According to ML-r²SCAN+rVV10 with HSE06 band edges, a film of CaCl₂(010) on Ag₂SO₄(011) has a VBO (CaCl₂ − Ag₂SO₄) of -0.80 eV.
At the ML-r²SCAN+rVV10 with HSE06 band edges level, Pnma SrHfO3(010) on F-43m CdS(100) shows a VBO (SrHfO₃ − CdS) of -0.90 eV.
According to ML-r²SCAN+rVV10 with HSE06 band edges, a film of Si₂N₂O(110) on CdBr₂(0001) [4H polytype] has a VBO (Si₂N₂O − CdBr₂) of 0.89 eV.
At the ML-r²SCAN+rVV10 with HSE06 band edges level, a film of Mg₂Ge(110) on PdSe(110) shows a VBO (Mg₂Ge − PdSe) of 0.71 eV.
According to ML-r²SCAN+rVV10 with HSE06 band edges, a film of Rb₂Se(111) on LaGaO₃(110) has a VBO (Rb₂Se − LaGaO₃) of 2.89 eV.
At the ML-r²SCAN+rVV10 with HSE06 band edges level, a film of HfGeO₄(001) on KCl(100) shows a VBO (HfGeO₄ − KCl) of -0.75 eV.
At the ML-r²SCAN+rVV10 with HSE06 band edges level, a film of GeAsSe(001) on ZrS₂(0001) shows a VBO (GeAsSe − ZrS₂) of 0.65 eV.
At the ML-r²SCAN+rVV10 with HSE06 band edges level, a film of ε-GaSe(0001) on AgGaSe₂(101) shows a VBO (GaSe − AgGaSe₂) of 0.25 eV.
At the ML-r²SCAN+rVV10 with HSE06 band edges level, a film of KF(100) on Si₂As₂Zr₅(0001) [P-3m1] shows a VBO (KF − Si₂As₂Zr₅) of -6.23 eV.
At the ML-r²SCAN+rVV10 with HSE06 band edges level, I-42m Cu2CdGeTe4(001) on R-3m AgScO2(01-12) shows a VBO (Cu₂CdGeTe₄ − AgScO₂) of 1.78 eV.
At the ML-r²SCAN+rVV10 with HSE06 band edges level, a film of CdF₂(110) on Cu₃TaS₄(110) shows a VBO (CdF₂ − Cu₃TaS₄) of -3.79 eV.
At the ML-r²SCAN+rVV10 with HSE06 band edges level, a film of PbS(100) on Cu₂CdGeS₄(010) shows a VBO (PbS − Cu₂CdGeS₄) of 0.88 eV.
According to ML-r²SCAN+rVV10 with HSE06 band edges, a film of NbRuSb(110) on YNiSb(110) has a VBO (NbRuSb − YNiSb) of -0.27 eV.
According to ML-r²SCAN+rVV10 with HSE06 band edges, a film of Na₂S₅(110) on LaInO₃(100) has a VBO (Na₂S₅ − LaInO₃) of 1.01 eV.
According to ML-r²SCAN+rVV10 with HSE06 band edges, Cmcm SnSe(010) on I-42d CdSnAs2(110) has a VBO (SnSe − CdSnAs₂) of 0.27 eV.
At the ML-r²SCAN+rVV10 with HSE06 band edges level, a film of CuGaO₂(01-12) on Ba₄Sb₂O(001) shows a VBO (CuGaO₂ − Ba₄Sb₂O) of -1.56 eV.
According to ML-r²SCAN+rVV10 with HSE06 band edges, a film of Cu₂SiS₃(010) on CuAlSe₂(110) has a VBO (Cu₂SiS₃ − CuAlSe₂) of 0.23 eV.
According to ML-r²SCAN+rVV10 with HSE06 band edges, a film of SrZnO₂(001) on HfSe₂(0001) has a VBO (SrZnO₂ − HfSe₂) of -0.79 eV.
According to ML-r²SCAN+rVV10 with HSE06 band edges, a film of GdScO₃(001) on AlF₃(10-14), lattice match 2 (remark: 4f levels left out) has a VBO (GdScO₃ − AlF₃) of 3.75 eV.
According to ML-r²SCAN+rVV10 with HSE06 band edges, a film of GaGeTe(0001) on SrS(100) has a VBO (GaGeTe − SrS) of 0.69 eV.
According to ML-r²SCAN+rVV10 with HSE06 band edges, F-43m BN(110) on Pbam PbZrO3(001) has a VBO (BN − PbZrO₃) of 0.27 eV.
At the ML-r²SCAN+rVV10 with HSE06 band edges level, a film of ScTaO₄(010) on Ag₂ZnSiO₄(010) shows a VBO (ScTaO₄ − Ag₂ZnSiO₄) of -0.85 eV.
At the ML-r²SCAN+rVV10 with HSE06 band edges level, a film of Sm₂O₂Te(103) on CuInO₂(01-12) (remark: 4f levels left out) shows a VBO (Sm₂O₂Te − CuInO₂) of 0.70 eV.
At the ML-r²SCAN+rVV10 with HSE06 band edges level, a film of KF(100) on GaSb(110) shows a VBO (KF − GaSb) of -4.61 eV.